Output of a DFT surrogate for materials that may not exist.

[ML-r2SCAN] Mo4GaK2Rb3O16 [I-42d, no. 122] (remark: without LO-TO splitting): highest Γ-point phonon frequency = 963 cm⁻¹
[ML-r2SCANh] MoPtMgO6 [P312, no. 149] (remark: without LO-TO splitting): highest Γ-point phonon frequency = 777 cm⁻¹
[ML-r2SCAN] RhKSeS [R3m, no. 160] (remark: without LO-TO splitting): highest Γ-point phonon frequency = 307 cm⁻¹
[ML-r2SCAN] TmAgSe2 [P212121] (remark: without LO-TO splitting): highest Γ-point phonon frequency = 205 cm⁻¹
[ML-HSE06] W2GaAgO8 [P2/c, no. 13] (remark: without LO-TO splitting): highest Γ-point phonon frequency = 956 cm⁻¹
[ML-r2SCAN+rVV10] LiH6TeO6F [R3, no. 146] (remark: without LO-TO splitting): highest Γ-point phonon frequency = 3343 cm⁻¹
[ML-r2SCAN+U] FeLu2YO6 [R3, no. 146] (remark: without LO-TO splitting): highest Γ-point phonon frequency = 632 cm⁻¹
[ML-HSE06] C17H13NO [P-1, no. 2] (remark: without LO-TO splitting): highest Γ-point phonon frequency = 3225 cm⁻¹
[ML-r2SCAN] Ca4SiP4 [P-43n, no. 218] (remark: without LO-TO splitting): highest Γ-point phonon frequency = 442 cm⁻¹
[ML-r2SCAN+rVV10] Y3La3B2Se12 [P-1, no. 2] (remark: without LO-TO splitting): highest Γ-point phonon frequency = 637 cm⁻¹
[ML-r2SCAN] Y2In4O9 [R-3c] (remark: without LO-TO splitting): highest Γ-point phonon frequency = 635 cm⁻¹
[ML-r2SCAN] LiAg2GaF6 [P21/c] (remark: without LO-TO splitting): highest Γ-point phonon frequency = 537 cm⁻¹
[ML-r2SCAN] HfCuNS [R-3m, no. 166] (remark: without LO-TO splitting): highest Γ-point phonon frequency = 622 cm⁻¹
[ML-r2SCAN+rVV10] Bi3Sr5 [P6_3/mcm, no. 193] (remark: without LO-TO splitting): highest Γ-point phonon frequency = 153 cm⁻¹
[ML-r2SCAN] TmPdCo [P4/nmm, no. 129] (remark: without LO-TO splitting): highest Γ-point phonon frequency = 233 cm⁻¹
[ML-r2SCAN] LiSiO4H3 [Pc, no. 7] (remark: without LO-TO splitting): highest Γ-point phonon frequency = 3528 cm⁻¹
[ML-r2SCAN] TiCoNaO4 [P2_1/m, no. 11] (remark: without LO-TO splitting): highest Γ-point phonon frequency = 752 cm⁻¹
[ML-r2SCAN] MgCuLiSiS4 [I-4, no. 82] (remark: without LO-TO splitting): highest Γ-point phonon frequency = 500 cm⁻¹
[ML-r2SCAN+U] mullite-type Mn2NdO5 (remark: without LO-TO splitting): highest Γ-point phonon frequency = 697 cm⁻¹
[ML-r2SCAN] Sn3TiSc2O11 [R3m, no. 160] (remark: without LO-TO splitting): highest Γ-point phonon frequency = 758 cm⁻¹
[ML-r2SCAN] Sr3Si2Ge4As4P6 [I4122] (remark: without LO-TO splitting): highest Γ-point phonon frequency = 465 cm⁻¹
[ML-r2SCAN] GaZn2AgS4 [I-42m, no. 121] (remark: without LO-TO splitting): highest Γ-point phonon frequency = 355 cm⁻¹
[ML-r2SCAN] MgSn2Ir2Se8 [P-1] (remark: without LO-TO splitting): highest Γ-point phonon frequency = 268 cm⁻¹
[ML-r2SCANh] ordered BiSbTe0.5Se2.5 [P-1, no. 2] (remark: without LO-TO splitting): highest Γ-point phonon frequency = 198 cm⁻¹